Estimates for ideal, clean interfaces

surrogate r2SCAN+rVV10 run on film of orthorhombic BaPd(010) on trigonal BeF2(10-11) (remark: this method failed a lab check: work of separation) finished: work per unit area to separate the interface into two free surfaces = 0.88 J/m2
surrogate r2SCAN+rVV10 run on film of cubic HfB12(100) on hexagonal Mo2GaC(0001) finished: work per unit area to separate the interface into two free surfaces = 5.26 J/m2
surrogate r2SCAN+rVV10 run on TiAl(101)–fluorite-structured CoSi2(111) interface (remark: this method has passed no lab check, and failed one on pairs that react) finished: reversible work per unit area to separate the interface into two free surfaces = 3.48 J/m2
surrogate r2SCAN+rVV10 run on film of tetragonal Ba2PbO4(001) on rhombohedral NaYS2(10-14) finished: work per unit area to separate the interface into two free surfaces = 0.83 J/m2
surrogate r2SCAN+rVV10 run on film of hexagonal PtSn(10-10) on orthorhombic Co2Si(101) finished: work per unit area to separate the interface into two free surfaces = 2.67 J/m2
surrogate r2SCAN+rVV10 run on AgMg(110)–MoN-terminated δ-MoN-structured MoN(11−20) interface (remark: this method has passed no lab check, and failed one on pairs that react) finished: reversible work per unit area to separate the interface into two free surfaces = 2.34 J/m2
surrogate r2SCAN+rVV10 run on film of orthorhombic ThS2(001) on rhombohedral SnSb2Te4(0001) finished: work per unit area to separate the interface into two free surfaces = 0.47 J/m2
surrogate r2SCAN+rVV10 run on film of cubic TmAu(110) on tetragonal SnO(001) (remark: this method failed a lab check: work of separation) finished: work per unit area to separate the interface into two free surfaces = 1.16 J/m2
surrogate r2SCAN+rVV10 run on P-6m2 WC(11-20) on Fm-3m Au(100) finished: work per unit area to separate the interface into two free surfaces = 3.44 J/m2
surrogate r2SCAN+rVV10 run on film of tetragonal Ti5Te4(110) on zircon-type HfSiO4(110) (remark: this method failed a lab check: work of separation) finished: work per unit area to separate the interface into two free surfaces = 0.39 J/m2
surrogate r2SCAN+rVV10 run on film of tetragonal LaCuOS(001) on tetragonal AlInAs2(100) [zincblende (110)] finished: work per unit area to separate the interface into two free surfaces = 1.19 J/m2
surrogate r2SCAN+rVV10 run on film of tetragonal CrO2(100) on orthorhombic SrCO3(100) (remark: this method failed a lab check: work of separation) finished: work per unit area to separate the interface into two free surfaces = 1.07 J/m2
surrogate r2SCAN+rVV10 run on film of hexagonal Hf(10-11) on monoclinic Ta6S(001) finished: work per unit area to separate the interface into two free surfaces = 4.46 J/m2
surrogate r2SCAN+rVV10 run on film of bcc V(110) on bcc W(111) finished: work per unit area to separate the interface into two free surfaces = 5.37 J/m2
surrogate r2SCAN+rVV10 run on film of fcc Au(100) on tetragonal AlInAs2(001) [zincblende (100)] (remark: this method failed a lab check: work of separation) finished: work per unit area to separate the interface into two free surfaces = 1.48 J/m2
surrogate r2SCAN+rVV10 run on film of tetragonal Ba3In2O6(001) on rock-salt KI(110) finished: work per unit area to separate the interface into two free surfaces = 0.32 J/m2
surrogate r2SCAN+rVV10 run on F-43m TiPtSn(110) on Fm-3m NaBr(100) finished: work per unit area to separate the interface into two free surfaces = 0.53 J/m2
surrogate r2SCAN+rVV10 run on Ir(111)–TaN-terminated TaN(11−21) (ε-TaN type) interface (remark: this method has passed no lab check, and failed one on pairs that react) finished: reversible work per unit area to separate the interface into two free surfaces = 3.79 J/m2
surrogate r2SCAN+rVV10 run on P63/mmc Ti3AlC2(0001) on Pm-3m PrB6(111) finished: work per unit area to separate the interface into two free surfaces = 3.84 J/m2
surrogate r2SCAN+rVV10 run on Al(001) on Si-ended Ti3SiC2(0001) (312 MAX structure) (remark: this method has passed no lab check, and failed one on pairs that react) finished: reversible work per unit area to separate the interface into two free surfaces = 2.26 J/m2
surrogate r2SCAN+rVV10 run on Bi(0001)–TiAl-terminated antiperovskite-structured Ti3AlN(111) interface (remark: this method has passed no lab check, and failed one on pairs that react) finished: reversible work per unit area to separate the interface into two free surfaces = 1.38 J/m2
surrogate r2SCAN+rVV10 run on Im-3m Fe(110) on I41md NbAs(101) finished: work per unit area to separate the interface into two free surfaces = 3.72 J/m2
surrogate r2SCAN+rVV10 run on film of hexagonal Tc(10-10) on tetragonal W5Si3(110) finished: work per unit area to separate the interface into two free surfaces = 5.01 J/m2
surrogate r2SCAN+rVV10 run on film of tetragonal MnGa(001) on hexagonal Zr(10-10) finished: work per unit area to separate the interface into two free surfaces = 3.79 J/m2